Estimates, from a fitted model

Columns: ML-estimated bulk modulus [GPa]; ML-estimated average atomic volume [Å³/atom]
Ru2Sr = 121 19.2
Hf0.5Zr0.5GeO4 = 236 10.7
As5Ge3 = 36.3 23
BaHg2Se5Sm = 40.8 28
Co2BiPd2I15 = 12.1 38
Fe5V = 153 12.0
GaFe4S8 = 78 17.3
Cu4SnAs3 = 81 16.9
Ta2Pt3S8 = 34.0 19.6
MnNiS = 96 14.3
Li0.05Ni0.95O = 188 9.1
monoclinic Ca4Nb2O9 (P21/c) = 130 12.8
B2Pd = 225 9.3
La4O8Zn3 = 119 14.4
Sr2Ti0.98Ge0.02O4 = 137 13.5
O3Rb2Sr2 = 46.7 22